Estimated by a model fitted to DFT

{"compound": "Pm-3m LaCd(110) on Pbam Bi2Al4O9(010)", "method": "estimated r2SCAN+rVV10", "remark": "this method failed a lab check: work of separation", "work of separation [J/m²]": 2.05}
{"compound": "tetragonal TaMoN(001) with an orthorhombic ZrSi2(001) overlayer", "method": "estimated r2SCAN+rVV10", "work of separation [J/m²]": 1.7}
{"compound": "cubic Co3O4(110) with a cubic SrHg(110) overlayer", "method": "estimated r2SCAN+rVV10", "remark": "this method failed a lab check: work of separation", "work of separation [J/m²]": 3.15}
{"compound": "rhombohedral PtTe(0001) with a cubic Co2FeAl(111) overlayer", "method": "estimated r2SCAN+rVV10", "work of separation [J/m²]": 2.47}
{"compound": "tetragonal In(001) with a cubic VTc(100) overlayer", "method": "estimated r2SCAN+rVV10", "work of separation [J/m²]": 3.42}
{"compound": "I4/mmm TiAl3(001) on Pnma SrRuO3(010)", "method": "estimated r2SCAN+rVV10", "work of separation [J/m²]": 5.04}
{"compound": "orthorhombic HfGe2(010) with a hexagonal Ti(10-11) overlayer", "method": "estimated r2SCAN+rVV10", "work of separation [J/m²]": 4.34}
{"compound": "trigonal MgAl2C2(0001) with a hexagonal Zn(0001) overlayer", "method": "estimated r2SCAN+rVV10", "remark": "this method failed a lab check: work of separation", "work of separation [J/m²]": 1.2}
{"compound": "rhombohedral B13C2(01-15) with a cubic Na(100) overlayer", "method": "estimated r2SCAN+rVV10", "work of separation [J/m²]": 1.96}
{"compound": "tetragonal Ba2ZnN2(101) with a cubic PaAs(100) overlayer", "method": "estimated r2SCAN+rVV10", "remark": "this method failed a lab check: work of separation", "work of separation [J/m²]": 1.16}
{"compound": "rhombohedral RbLaO2(0001) with a trigonal SiTe2(10-10) overlayer", "method": "estimated r2SCAN+rVV10", "remark": "this method failed a lab check: work of separation", "work of separation [J/m²]": 0.51}
{"compound": "cubic ThRh3(100) with a cubic ScAl3(100) overlayer", "method": "estimated r2SCAN+rVV10", "work of separation [J/m²]": 6.61}